Formula	Space group	System	Method	Remark	Result
Cr8K5S16	R-3m, no. 166	(11-20) slab	ML-r2SCAN	-	adsorption energy of H by r2SCAN -0.51 eV
InWO4	Cmmm	-	ML-r2SCAN+U	-	electron effective mass 1.51 electron masses
Rh3Si2Sr	Imma, no. 74	(101) slab	ML-r2SCAN	-	adsorption energy of H by r2SCAN -0.81 eV
Li on ZnO(000-1)	-	-	ML-r2SCAN with HSE06 band edges	this method failed a lab check	electron barrier -0.33 eV
C9H7NO4Sn	C2/c	O vacancy	ML-r2SCAN+rVV10 with HSE06 band edges	further charges may be stable	transition level above valence band (0/-1) 3.15 eV
Mg15S16Zn	Cmm2, no. 35	-	ML-r2SCAN	-	electronic permittivity by r2SCAN 3.88
C6H18MnN4Se3Sn	P-1	interstitial N	ML-r2SCAN with HSE06 band edges	further charges may be stable	transition level above valence band (+1/0) 0.72 eV
film of Ta2Si(101) on YCuS2(100)	-	-	ML-r2SCAN+rVV10 with HSE06 band edges	this method failed a lab check	electron barrier 0.85 eV